Provenance: each value below was estimated by a machine-learned model emulating the named method, and none was calculated or measured. Some random noise has been added.

Within ML-estimated r2SCAN, the interfacial work of separation (both surfaces relaxed, impurity retained by the one that binds it more strongly) for a film of Ca(001) on aluminium diboride-type ScB2(10-11) with 3.2e14 Cl atoms per square centimetre at the interface (remark: not checked against measurements) comes to about 1.66 J/m².
For Sb(0001) bonded to cubic perovskite-type KMgF3(110) with 1.3e15 atoms/cm² of H in between (remark: not checked against measurements), we find the ML-estimated r2SCAN relaxed separation energy per unit area to be 0.18 J/m².
For reference, the ML-estimated r2SCAN relaxed adhesion energy (work per area to split the interface, minimized over which surface keeps the impurity) for Rh(111) on delafossite-type PdCoO2(01-12) with F at an areal density of 1.5 nm^-2 between them (remark: not checked against measurements) is 1.6 J/m².
For the Ag(111)-on-YF3(111) (β-YF3 structure) interface carrying Zr at a dose of 6.7e14 cm^-2 (remark: this method failed a lab check: a work of adhesion's change between two substrates), ML-estimated r2SCAN+rVV10 gives the relaxed work of separation (impurity left on the energetically preferred surface) as about 1.2 J/m2.
ML-estimated r2SCAN+rVV10 | CaMoO4(112) (scheelite structure) coated with Ag(111), with 6.0 atoms/nm² of B at the boundary (remark: this method failed a lab check: a work of adhesion's change between two substrates) | relaxed separation energy per unit area | about 0.3 J/m2
With the ML-estimated r2SCAN functional, the relaxed interfacial work of separation for OsB2(110) (ruthenium diboride structure) covered first with N at a dose of 3.6e14 cm^-2 and then with Na(110) (remark: not checked against measurements) works out to 1.56 J/m2.
Within the ML-estimated r2SCAN approximation, the relaxed separation work (lower of the values for leaving the impurity on the film or on the substrate) for Ir(111) on CuAl2-type Ni2B(101) with 12.6 Si atoms per square nanometre trapped beneath the film (remark: not checked against measurements) takes the value 3.75 J/m².
In the ML-estimated r2SCAN description of a layer of Sr(001) on a substrate of CrB-type YSi(010) with 6.4e14 C atoms per square centimetre sandwiched between them (remark: not checked against measurements), the work of separation (relaxed, with the impurity staying on whichever surface gives the lower energy) is about 1.2 J/m2.
Result for Zn(0001) on Al2O3(0001) (corundum structure) with N at 11.5 atoms per nm² where the two meet (remark: this method failed a lab check: a work of adhesion's change between two substrates), ML-estimated r2SCAN+rVV10 level, work of separation: about 1.3 J/m2.
Our ML-estimated r2SCAN+rVV10 estimate of the relaxed interfacial work of separation for Cr(110) in contact with FeB-type TiB(210) across an interface containing 8.9 atoms of Cl per square nanometre (remark: this method has passed no lab check, and failed one on pairs that react) is about 0.6 J/m².
Checked the ML-estimated r2SCAN+rVV10 film-substrate work of separation (including relaxation, with the impurity remaining on the surface where it is more stable) for Ta(110)/TiSi2(010) (C54 structure) with 12.8 atoms/nm² of Cr between film and substrate (remark: this method has passed no lab check, and failed one on pairs that react) and got 4.4 J/m2.
Property: impurity-modified work of separation; system: Mo(110) bonded to ZrO2(101) (tetragonal zirconia structure) with N at a dose of 5.9e14 cm^-2 in between (remark: not checked against measurements); ML-estimated r2SCAN value: 0.9 J/m².
The relaxed adhesion energy (work per area to split the interface, minimized over which surface keeps the impurity) obtained with ML-estimated r2SCAN for Sn(100) in contact with Ti-ended 312 MAX-type Ti3SiC2(0001) across an interface containing F at an areal density of 6.2 nm^-2 (remark: not checked against measurements) is 1.0 J/m².
For the Au(111)/MnP-type NiGe(011) stack with B at a dose of 1.2e15 cm^-2 between the layers (remark: this method has passed no lab check, and failed one on pairs that react), the film-substrate work of separation (including relaxation, with the impurity remaining on the surface where it is more stable) at the ML-estimated r2SCAN+rVV10 level of theory is about 1.6 J/m².
Method: ML-estimated r2SCAN; property: relaxed separation work; structure: the Bi(0001)/NiGe(011) (MnP structure) stack with 1.1e15 atoms/cm² of H between the layers (remark: not checked against measurements); value: 0.1 J/m².
The short answer is that the ML-estimated r2SCAN work of adhesion (energy per area to part the interface into relaxed surfaces, leaving the impurity where the energy is lower) for Cu(111) on MgB2(10-11) (aluminium diboride structure) with B at an areal density of 3.0 nm^-2 trapped beneath the film (remark: not checked against measurements) is 2.6 J/m2.
Within the ML-estimated r2SCAN+rVV10 approximation, the work of separation after relaxation for Ta(110) deposited over 3.4e14 B atoms per square centimetre on rock salt-type TiN(110) (remark: this method has passed no lab check, and failed one on pairs that react) takes the value about 4.1 J/m².
Within the ML-estimated r2SCAN approximation, the relaxed separation work (lower of the values for leaving the impurity on the film or on the substrate) for the Pb(111)/tungsten carbide-type TaN(10-10) boundary decorated with 3.0 N atoms per square nanometre (remark: not checked against measurements) takes the value 1.0 J/m².
